Surrogate-model predictions

## 1T-PtTe2(0001) with a hexagonal NbSi2(10-11) overlayer
ML-r²SCAN+rVV10 results
interfacial work of separation: 1.2 J/m^2

## tetragonal TiH2(101) with a L12 ThRh3(110) overlayer
ML-r²SCAN+rVV10 results
interfacial work of separation: 3.51 J/m^2

## F-43m InAs(100) on P4/nmm SnO(001)
ML-r²SCAN+rVV10 results
interfacial work of separation: 0.34 J/m^2

## tetragonal SnF4(001) with an orthorhombic ScAlN2(010) [wurtzite (10-10)] overlayer
ML-r²SCAN+rVV10 results
interfacial work of separation: 1.22 J/m^2

## Fm-3m LaSb(100) on Cmcm ZrSi2(010)
ML-r²SCAN+rVV10 results
interfacial work of separation: 1.59 J/m^2

## P-4m2 CdZnTe2(112) [zincblende (110)] on P42/nmc ZrO2(100)
ML-r²SCAN+rVV10 results
interfacial work of separation: 0.55 J/m^2

## cubic BN(100) with a C15 LuIr2(100) overlayer
ML-r²SCAN+rVV10 results
remark: this method failed a lab check: work of separation
interfacial work of separation: 3.72 J/m^2

## L12 CuAu3(111) with a marcasite-type CuSe2(010) overlayer
ML-r²SCAN+rVV10 results
interfacial work of separation: 1.11 J/m^2

## Au(001) coating on CaWO4(112)
ML-r²SCAN+rVV10 results
remark: this method failed a lab check: a work of adhesion's change between two substrates
interfacial work of separation: 0.63 J/m^2

## Ba(110) coating on MgWO4(010)
ML-r²SCAN+rVV10 results
remark: this method failed a lab check: a work of adhesion's change between two substrates
interfacial work of separation: 1.07 J/m^2

## Pm-3m PrB6(111) on Cmcm ScSi(001)
ML-r²SCAN+rVV10 results
interfacial work of separation: 1.78 J/m^2

## P-6m2 MoP(0001) on C2/m TaSb2(10-1)
ML-r²SCAN+rVV10 results
interfacial work of separation: 2.74 J/m^2